Estimates only: a machine-learned model predicted what each named method would give, and no value below is a calculation or measurement. Some random noise has been added.

[ML-r2SCAN] The impurity-modified work of separation for an overlayer of Sn(100) on CaF2(111) with a sheet density of 3.5e14 fluorine atoms per cm² at the buried interface (remark: not checked against measurements) is 0.2 J/m2.
Here the film-substrate work of separation (including relaxation, with the impurity remaining on the surface where it is more stable) for the Sn(100)-on-Mo5Si3(101) interface carrying 10.6 atoms of boron per square nanometre (remark: this method has passed no lab check, and failed one on pairs that react) is given by ML-r2SCAN+rVV10 as about 1.44 J/m2.
According to ML-r2SCAN+rVV10, the work of separation for the Al(111)/VB(101) boundary decorated with a sheet density of 3.0e14 nitrogen atoms per cm² (remark: this method has passed no lab check, and failed one on pairs that react) equals about 3.0 J/m2.
Turning to a single hydrogen interstitial at the boundary between Si(001) and a film of a-TaYO4 (remark: an idealized interface; a learned potential made the glass), the ML-r2SCAN interface segregation energy (referenced to the dopant inside the semiconductor, negative if the best interface site attracts it) amounts to about -0.77 eV.
The ML-HSE06 number for the binding energy of the complex (neutral defects, energy cost of separating the pair) of Pt in an interstitial position next to Cr in an interstitial position in cubic In2O3 is 1.9 eV.
Within the ML-HSE06 approximation, the binding energy E_b (energy cost of separating the pair) for neutral pair from neutral constituents for Br on the O site paired with Br on the O site in rutile titanium dioxide takes the value 0.4 eV.
Note that the ML-HSE06 binding energy (positive if they attract) (between neutral defects) for a fluorine interstitial defect neighboring a hydrogen interstitial defect in c-BN is about 4.48 eV.
Applied to the interface between Pd(001) and Y2SiO5(-111) containing manganese at a dose of 1.3e15 cm^-2 (remark: not checked against measurements), ML-r2SCAN gives the relaxed work of separation (impurity left on the energetically preferred surface) as about 1.7 J/m2.
ML-r2SCAN+rVV10 | an overlayer of Cr(110) on baddeleyite-type HfO2(111) with 8.2 atoms/nm² of magnesium at the buried interface (remark: this method failed a lab check: a work of adhesion's change between two substrates) | relaxed work of separation | 1.3 J/m2
For SrO(110) coated with Ru(0001), with oxygen at 8.9 atoms per nm² at the boundary (remark: this method failed a lab check: a work of adhesion's change between two substrates), the impurity-modified work of separation expected from ML-r2SCAN+rVV10 is about 1.2 J/m2.
Our ML-r2SCAN estimate of the segregation energy (minimum dopant energy over interface sites minus its energy within the semiconductor) for substitutional sulfur on the Si site at the plane of contact between a-Sc2O3 and Si3Ge(001) (remark: an idealized interface; a learned potential made the glass) is about -1.7 eV.
Method: ML-r2SCAN; property: energy of segregation (dopant at the optimal interface site minus dopant in the semiconductor); structure: substitutional antimony at the interface between VN (rock salt) and Si(110) (remark: an idealized interface); value: -0.4 eV.
With the ML-HSE06 functional, the pair binding energy for the first-neighbour pair formed by one zirconium atom in place of a host Mo atom and one lanthanum atom in place of a host Mo atom in single-layer MoS2 (remark: all defects neutral) works out to 0.8 eV.
